Surrogate-model predictions

3C-SiC, nearest-neighbor pair of titanium at a carbon site and phosphorus substituting for carbon / ML-predicted HSE06 / E_B (neutral) 0.02 eV
HfO2 [P21/c], nitrogen migration by the vacancy mechanism, monoclinic, on O's site, paired with a vacancy of O, charge -1 / ML-predicted HSE06 / diffusion barrier 3.17 eV